Machine-learning estimates, not calculations

We ran surrogate HSE06 on a N–Be defect pair (N_O–Beᵢ) in hafnium oxide (HfO₂) (space group No. 29) and found that its binding energy of the complex for N_O⁻ + Beᵢ²⁺ ⇌ (N_O-Beᵢ)⁺ (positive means attraction) is 1.1 eV.

When a Nb–vacancy defect pair (Nb_B–V_B) in zinc blende boron nitride is calculated with ML-predicted HSE06, the binding energy of the complex for neutral pair from neutral constituents (positive means attraction) is 6.05 eV.

When Hf diffusing interstitially in zinc blende gallium antimonide (q=+4) is calculated with ML-predicted r²SCAN, the migration barrier is 1.77 eV.

We ran estimated HSE06 on an O–Na defect pair (O_N–Naᵢ) in wurtzite gallium nitride and found that its binding energy of the complex for EF at the CBM (positive means attraction) is -0.22 eV.

When a Cu–Sc defect pair (Cu_Zn–Sc_Zn) in zinc blende ZnSe is calculated with estimated HSE06 (remark: shallow levels aren't counted), the (+/0) level relative to the valence band maximum is 0.25 eV.

We ran ML-r²SCAN on O migration by the interstitial mechanism in MoS2 (space group P63/mmc) (bulk 2H, charge 0) and found that its migration barrier is 1.42 eV.

We ran ML-predicted HSE06 on interstitial Cr next to interstitial Na in diamond cubic Si (space group Fd-3m) and found that its binding energy of the complex for Crᵢ⁺ + Naᵢ⁺ ⇌ (Crᵢ-Naᵢ)²⁺ (positive means attraction) is -0.18 eV.

We ran ML-HSE06 on an In–Co defect pair (In_Y–Coᵢ) in cubic yttrium oxide (remark: shallow levels aren't counted) and found that its (-/2-) level relative to the valence band maximum is 5.33 eV.

We ran surrogate HSE06 on interstitial Cr next to interstitial H in bixbyite In2O3 (space group Ia-3) and found that its binding energy of the complex for Crᵢ⁺ + Hᵢ⁺ ⇌ (Crᵢ-Hᵢ)²⁺ (positive means attraction) is -0.17 eV.

When a Zr–Cu defect pair (Zr_Al–Cuᵢ) in alpha-alumina (space group No. 167) is calculated with ML-HSE06, the binding energy of the complex for Zr_Al⁺ + Cuᵢ⁺ ⇌ (Zr_Al-Cuᵢ)²⁺ (positive means attraction) is -0.07 eV.

When Ag on Zr's site next to Sc on Zr's site in monoclinic ZrO2 (space group P21/c) is calculated with ML-predicted HSE06 (remark: shallow levels aren't counted), the (2-/3-) level's depth below the conduction band minimum is 3.19 eV.

We ran ML-predicted HSE06 on a Be–Mn defect pair (Beᵢ–Mnᵢ) in carbon (C) (space group No. 227) (remark: shallow levels aren't counted) and found that its donor ionization energy (+/0) is 1.2 eV.